Estimates, from a fitted model

Columns: ML-estimated Debye temperature [K]; ML-estimated enthalpy of formation from the elements [eV/atom]; ML-estimated thermal conductivity [W m⁻¹ K⁻¹]; ML-estimated shear modulus [GPa]
tetragonal Cu3Ni5 (I4/mcm, no. 140) is 410, -0.02, 110, 69
Fe2.77Co0.23Mg is 400, 0.01, 22.1, 51
MgCoIn is 290, -0.11, 12.9, 38.3
Mo0.71Co0.29 is 420, 0.00, 15.9, 99
Ba3Ge0.2Sn0.8O is 210, -1.6, 0.56, 24.0
LaIn12Os4 is 240, -0.15, 6.2, 49.1
CsCu2ICl4 is 140, -1.1, 0.479, 7.2
Co3Sn0.26In1.74S2 is 350, -0.39, 2.22, 55
LaP12Ir4 is 440, -0.78, 7.9, 100
Pr2Rh2Sn is 220, -0.79, 12.5, 31.4
CaB7 is 880, -0.41, 29.2, 93
Pd0.02Pt0.98 is 240, 0.02, 67, 64
Cr1.231Fe1.231Ni0.513O4 is 540, -2.0, 6.5, 70
Au0.58Pd0.42Te2 is 180, -0.15, 1.42, 22.4
Ni4Sb8.7Sn3.3 is 230, -0.23, 20.3, 40.1
orthorhombic YSiPtPd (Pnma, no. 62) is 290, -1.1, 9.0, 59